Surrogate-model predictions

ML-HSE06 predicts that a nearest-neighbor pair of In replacing a Zr atom and a Hf atom occupying a Zr site in monoclinic ZrO2 (remark: shallow levels aren't counted) has a transition level above valence band (0/-1) of 0.57 eV. ML-predicted r2SCAN predicts that the 0 state of diffusing Cr interstitials in HfO2 (monoclinic) has a migration barrier of 2.59 eV. ML-estimated HSE06 predicts that C occupying one S site next to the Hf-on-Mo substitution in bulk 2H-MoS2 has a pair binding energy at total charge -2 of 0.13 eV. surrogate HSE06 gives a vacancy of Al next to interstitial Na in alpha-Al2O3 (remark: shallow levels aren't counted) a transition level above valence band (-1/-2) of 1.63 eV.